Approximate values: calculated results with some random noise added.

We consider S on N's site next to a vacancy of N in BN (F-43m) (remark: S_N–v_N(-2) can rearrange into a lower defect; S_N–v_N(-2) has rearranged away from the named sites; S_N–v_N can rearrange into a lower defect), for which the approximate DFT-HSE06 metastable E_CBM - E(-1/-2) is about 1.6 eV.
At the approximate DFT-HSE06 level, the metastable E_CBM - E(+1/0) for a vacancy on the As sublattice adjacent to a Sn-on-Ga substitution (VAs–SnGa) in GaAs (remark: Sn_Ga–v_As can rearrange into a lower defect) is 1.20 eV.
For a F-on-O substitution adjacent to a C-on-O substitution (FO–CO) in bixbyite In₂O₃, the approximate DFT-HSE06 metastable E_CBM - E(0/-1) is 0.4 eV.
With the approximate DFT-HSE06 functional, the metastable E_CBM - E(-2/-3) for a vacancy on the P sublattice (VP) in GaP (remark: v_P(-3) can rearrange into a lower defect; v_P can rearrange into a lower defect; a lower state of v_P(-3) may be missing) works out to 0.5 eV.
Method: approximate DFT-HSE06; property: metastable E_CBM - E(+2/+1); structure: substitutional Sb adjacent to substitutional P (SbGe–PGe) in Ge; value: 0.92 eV.
For reference, the approximate DFT-HSE06 metastable E_CBM - E(-1/-2) for interstitial H adjacent to a B-on-C substitution (Hᵢ–B_C) in 4H-SiC (P6₃mc, hexagonal) is about 0.80 eV.
The approximate DFT-HSE06 number for the metastable E_CBM - E(0/-1) of Si on Hf's site next to Ta on Hf's site in HfO2 (Pca21) is 1.22 eV.
The metastable E_CBM - E(+1/0) obtained with approximate DFT-HSE06 for a S-on-O substitution adjacent to an In-on-Ga substitution (SO–InGa) in monoclinic Ga₂O₃ is 3.13 eV.
